Machine-learning estimates, not calculations

* chalcopyrite zinc tin antimonide (110)/cubic gallium antimonide (110) interface: estimated r2SCAN+rVV10 work of separation per unit area 1.4 J m⁻²
* cubic TiIr₃ (100)/tetragonal TaMoN (001) interface: estimated r2SCAN+rVV10 work of separation per unit area 3.2 J m⁻²
* Fm-3m NbN(100) on I4/mmm Rb2CaH4(001): estimated r2SCAN+rVV10 (remark: this method failed a lab check: work of separation) work of separation per unit area 0.6 J m⁻²
* ε-Cu₁₅Si₄ (110)/fluorite thorium dioxide (110) interface: estimated r2SCAN+rVV10 (remark: this method failed a lab check: work of separation) work of separation per unit area 1.2 J m⁻²
* cubic ScPt (111)/body-centered tetragonal indium (101) interface: estimated r2SCAN+rVV10 work of separation per unit area 2.3 J m⁻²
* P42/mnm MgH2(100) on I4/mcm RbN3(112): estimated r2SCAN+rVV10 work of separation per unit area 0.4 J m⁻²
* R-3m B(10-11) on R3m MoS2(0001): estimated r2SCAN+rVV10 work of separation per unit area 1.2 J m⁻²
* β′-TaRu (101)/cubic LaMg (110) interface: estimated r2SCAN+rVV10 work of separation per unit area 2.8 J m⁻²